Machine-learning estimates, not calculations

Compound; Symmetry; Case; Theory; Result
ZrO2; P42/nmc; O-site S with an adjacent O vacancy with charge 0, tetragonal; ML-r2SCAN; migration barrier 2.58 eV
AlN; P63mc; Pt migration by the interstitial mechanism, wurtzite, charge +1; ML-r2SCAN; activation energy for migration 1.14 eV
Ge; Fd-3m; P migration by the vacancy mechanism, diamond-cubic, on Ge's site, paired with a vacancy of Ge, charge -2; ML-predicted HSE06; migration barrier 1.26 eV
InGaZnO4; -; mobile interstitial Nb [+2], ordered crystalline; surrogate r2SCAN; rate-limiting migration barrier 1.18 eV
CdTe; F-43m; N interstitial in charge state -2, zinc-blende; ML-estimated r2SCAN; migration barrier 1.08 eV
NiSi; -; Bi on Ni moving with a neighbouring V_Ni, orthorhombic; ML-estimated r2SCAN; migration barrier 2.51 eV
YOF; R-3m; migration of interstitial antimony, rhombohedral, charge +5; ML-estimated HSE06; kinetic barrier to long-range diffusion 2.62 eV
silicon; -; Sn substituting Si and migrating via a Si vacancy [+1]; surrogate r2SCAN; diffusion barrier 1.62 eV
GeO2; -; interstitial Mo carrying total charge +6, rutile; ML-predicted r2SCAN; long-range migration barrier 1.72 eV
zinc-blende AlAs; -; interstitial Ta atoms in the +4 charge state; ML-estimated r2SCAN; diffusion barrier 2 eV
garnet Y3Al5O12; -; diffusing Pd interstitials [+2]; ML-HSE06; activation energy for migration 0.99 eV
TiO2; P42/mnm; interstitial W diffusion, rutile, charge +3; surrogate HSE06; migration barrier 1.83 eV
HfO2; Pca21; interstitial titanium diffusion, polar orthorhombic, charge 0; estimated HSE06; diffusion barrier 2.03 eV
GaSb; F-43m; migration of interstitial germanium, zinc-blende, charge 0; estimated r2SCAN; kinetic barrier to long-range diffusion 0.59 eV
ZnTe; F-43m; +2 state of Br_Te bound to a nearest-neighbour Te vacancy, zinc-blende; ML-estimated r2SCAN; migration energy 1.67 eV
bulk 2H-WS2; -; Ga atom at an interstitial site carrying total charge +1; ML-estimated r2SCAN; migration barrier 1.34 eV
LaAlO3; R-3c; Br_int carrying total charge -1, rhombohedral; estimated r2SCAN; activation energy for migration 1.25 eV
BN; -; Bi on interstitial sites in the +3 charge state, hexagonal; ML-predicted HSE06; hopping barrier for long-range diffusion 0.91 eV
ZnS; F-43m; W_Zn–V_Zn complex with charge +2, zinc-blende; estimated HSE06; migration energy 2.13 eV
3C-SiC; -; Cl_Si-V_Si pair in the +2 charge state; surrogate HSE06; migration barrier 5.94 eV
Si2N2O; Cmc21; interstitial Cr atoms in charge state +3, orthorhombic; ML-predicted r2SCAN; migration enthalpy 0.75 eV
zinc-blende GaP; -; Na_i^+1; ML-predicted HSE06; diffusion barrier 1 eV
wurtzite BeO; -; mobile interstitial Mo with charge 0; surrogate r2SCAN; energy barrier for diffusion (excluding formation) 1.84 eV
La2O3; -; Br in interstitial configuration carrying total charge +1, hexagonal; estimated r2SCAN; hopping barrier for long-range diffusion 1 eV
WSe2; -; Zr interstitial [+4], bulk 2H; ML-estimated r2SCAN; diffusion barrier 1.58 eV
θ-Al2O3; -; Co(i) in the +3 charge state; surrogate r2SCAN; migration energy 1.47 eV
CaF2; -; interstitial Zr, q = +2, fluorite-type; surrogate r2SCAN; migration barrier 2.02 eV
zinc-blende InP; F-43m, no. 216; vanadium hopping between interstitial positions, charge state +1; ML-estimated r²SCAN; migration barrier 0.99 eV
GaAs; F-43m; W(i)^+1, zinc-blende; ML-predicted r2SCAN; migration barrier 1.32 eV
Cu2O; Pn-3m; interstitially diffusing F [+1], cuprite; surrogate r2SCAN; migration barrier 0.97 eV
YF3; Pnma; +1 state of diffusing Ga interstitials, orthorhombic; ML-r2SCAN; hopping barrier for long-range diffusion 0.94 eV
In0.5Ga0.5As, with In and Ga in alternate (001) planes (the real alloy is mostly random); -; 0 state of Si interstitial; ML-r2SCAN; diffusion barrier 0.56 eV